amorphous Bi45In44Si11 oxide
functional: ML-r²SCAN+rVV10
remark: a learned potential made the glass
Young's modulus: 65 GPa

glassy Al–Zn–Sn–O (17.4 at.% Al, 15.3 at.% Zn, 8.7 at.% Sn and 58.7 at.% O)
functional: ML-r²SCAN+rVV10
remark: a learned potential made the glass
Young's modulus: 125 GPa

glassy Al–O–N (43.9 at.% Al, 36.4 at.% O and 19.6 at.% N)
functional: ML-r²SCAN+rVV10
remark: a learned potential made the glass
Young's modulus: 190 GPa

amorphous Nb69H13C10P8 at 1.770 g/cm³
functional: ML-r²SCAN+rVV10
remark: a learned potential made the glass
Young's modulus: 136 GPa

glassy Ti–Y–Sn–Ga–O (23.9 at.% Ti, 5.9 at.% Y, 2.8 at.% Sn, 2.1 at.% Ga and 65.3 at.% O)
functional: ML-r²SCAN+rVV10
remark: a learned potential made the glass
Young's modulus: 123 GPa

amorphous Si46C18B19N17 at 2.341 g/cm³
functional: ML-r²SCAN+rVV10
remark: a learned potential made the glass
Young's modulus: 162 GPa

glassy Hf–Al–Si–O–N (14.4 at.% Hf, 13.6 at.% Al, 8.8 at.% Si, 55.6 at.% O and 7.6 at.% N)
functional: ML-r²SCAN+rVV10
remark: a learned potential made the glass
Young's modulus: 138 GPa

amorphous Ni71Co13Zr16
functional: ML-DFT-r2SCAN
remark: a learned potential made the glass; the modulus is about 15% above a fully relaxed glass's
Young's modulus: 126 GPa

amorphous Si33N24C21H22 at 2.429 g/cm³
functional: ML-r²SCAN+rVV10
remark: a learned potential made the glass
Young's modulus: 180 GPa

glassy SiC₁₃.₂₈₆ (density 3.115 g/cm³)
functional: ML-r²SCAN+rVV10
remark: a learned potential made the glass
Young's modulus: 604 GPa

amorphous Hf71Zr19Ga10 oxide
functional: ML-r²SCAN+rVV10
remark: a learned potential made the glass
Young's modulus: 145 GPa

glassy Al–Zr–Si–O (17.8 at.% Al, 16.3 at.% Zr, 2.2 at.% Si and 63.7 at.% O)
functional: ML-r²SCAN+rVV10
remark: a learned potential made the glass
Young's modulus: 140 GPa

glassy SrCH (atomic ratio Sr:C:H = 19:43:38, density 2.087 g/cm³)
functional: ML-r²SCAN+rVV10
remark: a learned potential made the glass
Young's modulus: 83 GPa

glassy Si–Sc–O–N (23.1 at.% Si, 14.2 at.% Sc, 53.3 at.% O and 9.4 at.% N)
functional: ML-r²SCAN+rVV10
remark: a learned potential made the glass
Young's modulus: 103 GPa

glassy Hf–Sc–Nb–O (20.9 at.% Hf, 11.5 at.% Sc, 2.4 at.% Nb and 65.2 at.% O)
functional: ML-r²SCAN+rVV10
remark: a learned potential made the glass
Young's modulus: 142 GPa

amorphous Si59Hf41 oxide
functional: ML-r²SCAN+rVV10
remark: a learned potential made the glass
Young's modulus: 81 GPa

glassy Ti–Sc–Zr–O (29.5 at.% Ti, 3.4 at.% Sc, 1 at.% Zr and 66.1 at.% O)
functional: ML-r²SCAN+rVV10
remark: a learned potential made the glass
Young's modulus: 126 GPa

glassy Si–Zr–B–O (16.6 at.% Si, 11 at.% Zr, 6.9 at.% B and 65.5 at.% O)
functional: ML-r²SCAN+rVV10
remark: a learned potential made the glass
Young's modulus: 67 GPa

glassy GeSbTeSe (atomic ratio Ge:Sb:Te:Se = 26:35:18:21)
functional: ML-r²SCAN+rVV10
remark: a learned potential made the glass
Young's modulus: 29 GPa

amorphous Ge23Sn8S51Se18
functional: ML-r²SCAN+rVV10
remark: a learned potential made the glass
Young's modulus: 16 GPa

glassy Ta–Y–La–O (19.1 at.% Ta, 10 at.% Y, 3.2 at.% La and 67.6 at.% O)
functional: ML-r²SCAN+rVV10
remark: a learned potential made the glass
Young's modulus: 98 GPa

glassy Al–Si–B–O (20.2 at.% Al, 13.1 at.% Si, 4.1 at.% B and 62.6 at.% O)
functional: ML-r²SCAN+rVV10
remark: a learned potential made the glass
Young's modulus: 94 GPa

glassy Si–Al–W–P–O (17.8 at.% Si, 8.6 at.% Al, 4 at.% W, 2.6 at.% P and 67 at.% O)
functional: ML-r²SCAN+rVV10
remark: a learned potential made the glass
Young's modulus: 61 GPa

glassy GeTeSe (atomic ratio Ge:Te:Se = 12:34:54)
functional: ML-r²SCAN+rVV10
remark: a learned potential made the glass
Young's modulus: 16 GPa